Output of a DFT surrogate for possibly hypothetical materials (not first-principles results)

With ML-hybrid DFT (HSE06), we obtain for I2Lu2NbO5Sc (C2/m) a high-frequency relative permittivity of 5.0.

Calculations on N7Si4SrYb (P63mc) with ML-DFT (r2SCAN) yield an ε_elec from r2SCAN of 5.0.

With ML-DFT (r2SCAN), we obtain for Br24Cl3KNb9Tl2 (P21) an ε_elec from r2SCAN of 5.3.

Calculations on CH3NH3C4H5O6 (P1) with ML-HSE06, on the structure from r2SCAN+U yield a high-frequency relative permittivity of 2.3.

With ML-r2SCAN and r2SCAN+rVV10, we obtain for barium uranium sulfide (Ba2US6) (P42/nmc) a high-frequency relative permittivity of 6.2.

Calculations on lithium lanthanum silver oxide (LiLa4AgO8) (Cmmm) with ML-DFT (r2SCAN) yield a high-frequency relative permittivity of 5.2.

With ML-DFT (r2SCAN), we obtain for BaCu3In3Pd2S9 (C2/c) an ε_elec from r2SCAN of 11.

Calculations on C6N12Sc3Tm (C2/m) with ML-DFT (r2SCAN) yield an ε_elec from r2SCAN of 4.3.